Within ML-r2SCAN meta-GGA, Ge and Pb on each other's sites in PbGe3O8 in Immm (charge: 0) is found to have a site-exchange energy for two neighboring atoms of -0.3 eV.
amorphous Ta63Zr24La13 oxide was studied in ML-r2SCAN meta-GGA (remark: a learned potential made the glass), where its static k value equals 21.
A W-site vacancy in hexagonal W$_{3}$Te$_{2}$Se$_{4}$ in P-6m2 was studied in ML-HSE06 hybrid DFT (remark: further charges may be stable), where its acceptor level (0/-) above E$_{v}$ equals 0.8 eV.
H25C26N3Cl4O3 in P21/c was studied in ML-r2SCAN meta-GGA (remark: without LO-TO splitting), where its highest Γ-point phonon frequency equals 3365 cm^-1.
amorphous Fe56Si37Zn7 oxide was studied in ML-r2SCAN meta-GGA (remark: a learned potential made the glass), where its static k value equals 9.
orthorhombic Ba$_{2}$Pt$_{3}$Si$_{5}$ in Ibam was studied in ML-r²SCAN, quasi-harmonic to first order, where its direction-averaged linear expansion coefficient α$_{L}$(300 K) computed with the r2SCAN functional equals 12 ppm/K.
the a-SiO$_{2}$/a-HfO$_{2}$ interface with La–Sr oxide interlayer (cation ratio 50:50) was studied in ML-r2SCAN meta-GGA (remark: a learned potential made the glass; this method failed a lab check; the HfO2 is largely crystalline), where its ΔV$_{T}$ equals -0.96 V.
a (010)-oriented monoclinic HfV$_{5}$C$_{5}$ surface in C2/m was studied in ML-r2SCAN meta-GGA, where its electron work function equals 3.9 eV.
A C dopant on a N site in orthorhombic Mg$_{2}$InPN$_{4}$ in Pmn2$_{1}$ was studied in ML-r²SCAN with HSE06 band edges (remark: further charges may be stable), where its acceptor level (0/-) above E$_{v}$ equals 2.0 eV.
Within ML-r2SCAN meta-GGA, Ir and P on each other's sites in Ir3P in I-4 (charge: 0) is found to have a site-exchange energy for two neighboring atoms of 2.3 eV.
Within ML-r2SCAN meta-GGA, tetragonal Rb$_{4}$Cu$_{2}$NbVS$_{8}$ in P-4m2 (temperature: 300) is found to have an isotropic average of the lattice thermal conductivity tensor at 300 K without isotopic disorder (phonon Boltzmann equation, r2SCAN meta-GGA) of 0.8 W m-1 K-1.
a (100)-oriented tetragonal GaSe$_{4}$ surface in P4/mcc was studied in ML-RPBE, where its DFT-RPBE adsorption energy E$_{ads}$ of N equals 2.4 eV.
A neutral Ni-site vacancy in orthorhombic Ba$_{4}$Zr$_{6}$NiPd in Cmce (Ni-rich chemical potentials) was studied in ML-r2SCAN meta-GGA, where its formation energy equals 1.8 eV.
the Ge$_{0.9375}$Si$_{0.0625}$/Ga$_{0.25}$In$_{0.75}$P heterojunction on Ge(110) was studied in ML-HSE06 + SOC (remark: this method failed a lab check), where its E$_{c}$(second layer) - E$_{c}$(first layer) equals 0.1 eV.
Within ML-r2SCAN meta-GGA, amorphous Ti$_{20.2}$Si$_{8.9}$La$_{5.1}$O$_{65.8}$ (remark: a learned potential made the glass) is found to have a predicted energy gap including band tails of 3.1 eV.
a WRh$_{3}$/β-Ga$_{2}$O$_{3}$ (-201) stack was studied in ML-r²SCAN with HSE06 band edges (remark: this method failed a lab check), where its electron Schottky barrier equals 0.8 eV.
Within ML-r2SCAN meta-GGA, a (110)-oriented tetragonal TiNb$_{6}$GeAs$_{3}$ surface in I4/mmm is found to have an electron work function of 3.9 eV.
ScPtF7 in P21/c was studied in ML-r2SCAN meta-GGA, where its electron effective mass equals 4 m_0.
orthorhombic Sr$_{2}$Ir$_{2}$Rh in Immm was studied in ML-r2SCAN meta-GGA, where its predicted band gap E$_{g}$ equals 0.0 eV.
The (210) surface of Cu2CdGe3S8 in C2 was studied in ML-r2SCAN meta-GGA, where its meta-GGA (r2SCAN) adsorption energy for *C equals 3.9 eV.
Within ML-r2SCAN meta-GGA, a dilute Y solute in Hg in Fm-3m is found to have a ΔH$_{sol}$ (elemental solute reference) of -1.9 eV.
amorphous germanium-silicon-tellurium (12 at.% Ge, 20 at.% Si and 68 at.% Te) was studied in ML-r²SCAN with HSE06's shift (remark: a learned potential made the glass; this method failed a lab check), where its predicted Tauc bandgap E$_{g}$ equals 0.8 eV.
Within ML-r2SCAN meta-GGA, trigonal CaAg$_{3}$Zn$_{8}$ in P3m1 is found to have a predicted band gap E$_{g}$ of 0.0 eV.
Within ML-r2SCAN meta-GGA, orthorhombic K$_{2}$CdTe$_{2}$ in Ibam is found to have a modulus of rigidity (G) of 7 GPa.
La on Sr's site in Sr3WO6 in P21/c (in the growth that favours it most) was studied in ML-r²SCAN with HSE06 band edges (remark: further charges may be stable), where its defect formation energy at mid-gap equals -1.4 eV.
the AlP$_{0.125}$As$_{0.875}$/GaSb$_{0.5}$P$_{0.5}$ heterojunction on Ge(110) was studied in ML-HSE06 + SOC (remark: this method failed a lab check), where its E$_{c}$(second layer) - E$_{c}$(first layer) equals 0.2 eV.
the Ga$_{0.75}$In$_{0.25}$As/Al$_{0.1875}$In$_{0.8125}$As heterojunction on GaAs(001) was studied in ML-HSE06 + SOC (remark: this method failed a lab check), where its E$_{v}$(first layer) - E$_{v}$(second layer) equals -0.1 eV.
Within ML-r²SCAN+rVV10, monoclinic C$_{20}$H$_{15}$BrO$_{3}$S in P2$_{1}$ is found to have a predicted band gap E$_{g}$ of 3.0 eV.
orthorhombic In$_{3}$AsS$_{7}$ in C222$_{1}$ was studied in ML-r2SCAN meta-GGA, where its predicted band gap E$_{g}$ equals 0.9 eV.
the In$_{0.375}$Ga$_{0.625}$As$_{0.8125}$P$_{0.1875}$/In$_{0.75}$Al$_{0.1875}$Ga$_{0.0625}$As$_{0.75}$Sb$_{0.25}$ heterojunction on AlAs$_{0.875}$Sb$_{0.125}$(001) was studied in ML-HSE06 + SOC (remark: this method failed a lab check), where its E$_{c}$(second layer) - E$_{c}$(first layer) equals 0.0 eV.
Within ML-r2SCAN meta-GGA, hexagonal TaRhIn in P-62m is found to have a modulus of rigidity (G) of 69 GPa.
NaAlO2 in Ia-3d was studied in ML-HSE06 hybrid DFT, where its electronic part of the relative permittivity (ε$_{el}$) equals 2.4.